All results below come from a machine-learned surrogate that estimates what the named method would give; none is a calculation or measurement. Some random noise has been added.

Checked the ML-estimated HSE binding energy (positive if they attract) (between neutral defects) for S-site F complexed with S-site Se in cubic ZnS and got 0.52 eV.
If you need the binding energy of the complex (neutral defects, > 0 is attractive) for hafnium incorporated on the boron sublattice neighboring an interstitial niobium atom in zinc-blende boron monoarsenide, ML-estimated HSE gives about 2.2 eV.
Result for the Nb-Sn pair (Nbᵢ–Sn(Ga)) in CuAu-I ordered InGaAs₂ (atomically ordered alloy), ML-estimated HSE level, binding energy of the complex for neutral defects (positive means attraction): 0.2 eV.
According to ML-estimated HSE, the association energy (neutral pair from neutral constituents, energy released on pairing) for the Al-Cr pair (Al_i–Cr_Al) in θ-Al2O3 equals 2.2 eV.
ML-estimated HSE puts the association energy (neutral defects, positive if bound) for a molybdenum–hafnium defect pair (Moᵢ–Hfᵢ) in θ-Al₂O₃ at about 1.55 eV.
According to ML-estimated HSE, the binding energy of the complex (neutral defects, positive = bound) for a complex of interstitial O and Bi substituting for O in sinoite (Si2N2O) equals about 3.4 eV.
